Estimated by a model fitted to DFT

R-3m PtCoO2(11-20) on Pnma NiSi(111) by estimated r²SCAN+rVV10 => separation work 3 J/m2
R-3m PtCoO2(0001) on Pnma BiF3(100) by estimated r²SCAN+rVV10 (remark: this method failed a lab check: work of separation) => separation work 2.09 J/m2
Ta2Te3(20-1) on ThTe(111) by estimated r²SCAN+rVV10 => separation work 1.47 J/m2
I41md TaAs(103) on P6/mmm YbSi2(10-11) by estimated r²SCAN+rVV10 => separation work 1.49 J/m2
CuAl2(110) on ZnGeO3(0001) by estimated r²SCAN+rVV10 (remark: this method failed a lab check: work of separation) => separation work 1.47 J/m2
Pd2Ge(11-21) on RuAl(100) by estimated r²SCAN+rVV10 => separation work 4.13 J/m2
Cu2O(111) on Ba2CaWO6(101) by estimated r²SCAN+rVV10 => separation work 1.12 J/m2
hexagonal Co(0001) on ZrTe(10-11) by estimated r²SCAN+rVV10 => separation work 3.05 J/m2
Zr2Se(010) on YSi(001) by estimated r²SCAN+rVV10 => separation work 1.99 J/m2
Si2CN4(100) on BaHBr(001) by estimated r²SCAN+rVV10 => separation work 0.59 J/m2
interface between Ir(111) and K-terminated KMgF3(001) by estimated r²SCAN+rVV10 (remark: this method failed a lab check: a work of adhesion's change between two substrates) => ideal work of separation (W_sep) 0.41 J/m2
As(0001) on Ca3AsN(100) by estimated r²SCAN+rVV10 (remark: this method failed a lab check: work of separation) => separation work 0.68 J/m2
SmSI(0001) on BaSiF6(11-20) by estimated r²SCAN+rVV10 => separation work 0.24 J/m2
Bi2Te2Se(0001) on AgGaTe2(101) by estimated r²SCAN+rVV10 => separation work 0.23 J/m2
HoTe(100) on MgH2(110) by estimated r²SCAN+rVV10 (remark: this method failed a lab check: work of separation) => separation work 0.75 J/m2
Na(100) on PdCoO2(01-15) by estimated r²SCAN+rVV10 => separation work 1.89 J/m2
Na3OCl(100) on SnS2(0001) by estimated r²SCAN+rVV10 => separation work 0.48 J/m2
ZrB2(10-11) on TiRu(110) by estimated r²SCAN+rVV10 => separation work 4.8 J/m2
Fm-3m LaMg3(100) on Fm-3m HoTe(100) by estimated r²SCAN+rVV10 => separation work 1.21 J/m2
Fm-3m LaSb(100) on Fm-3m LiF(100) by estimated r²SCAN+rVV10 (remark: this method failed a lab check: work of separation) => separation work 0.33 J/m2
PdCoO2(01-12) on Ta3B2(100) by estimated r²SCAN+rVV10 => separation work 3.9 J/m2
Pm-3m LaCd(111) on R-3m MgB9N(0001) by estimated r²SCAN+rVV10 (remark: this method failed a lab check: work of separation) => separation work 2.55 J/m2
Pt(111) on HfMo2(110) by estimated r²SCAN+rVV10 => separation work 6.13 J/m2
MgRh2O4(100) on Cu3TaTe4(100) by estimated r²SCAN+rVV10 => separation work 1.41 J/m2
LaRu2(111) on YP(100) by estimated r²SCAN+rVV10 => separation work 1.58 J/m2
interface between Pb(001) and Pd2Si(11−21) by estimated r²SCAN+rVV10 (remark: this method has passed no lab check, and failed one on pairs that react) => ideal work of separation (W_sep) 1.49 J/m2
Pm-3m Sr3SnO(100) on Fm-3m YB12(100) by estimated r²SCAN+rVV10 => separation work 2.16 J/m2
Cu2SiSe3(010) on Mg2Ge(110) by estimated r²SCAN+rVV10 => separation work 0.99 J/m2
P63/mmc PtSb(10-10) on P63/mmc Cr2AlC(10-10) by estimated r²SCAN+rVV10 => separation work 1.45 J/m2
PdGa(100) on HfIr3(100) by estimated r²SCAN+rVV10 => separation work 3.89 J/m2
body-centered cubic W(100) on LaMg3(111) by estimated r²SCAN+rVV10 => separation work 3.27 J/m2
ZnAl2S4(100) on monoclinic HfZrO4(001) [ferroelectric hafnia (100)] by estimated r²SCAN+rVV10 => separation work 0.95 J/m2